Estimates, from a fitted model

# ML-estimated C12 [GPa]; ML-estimated bulk modulus K [GPa]; ML-estimated Young's modulus E [GPa]
Co3Cu3O8Zr = 120, 140, 140
NiO3Zr (R-3c, #167) = 150, 190, 230
AlKSe2 = 16, 22, 26
Hf0.8Zr0.2C = 110, 240, 430
Bi2Mg3O12Si3 = 62, 90, 130
O12Zr = 20, 17, 29
O8Tc2Zn = 20, 27, 42
Sr0.2Cu0.8O = 110, 74, 100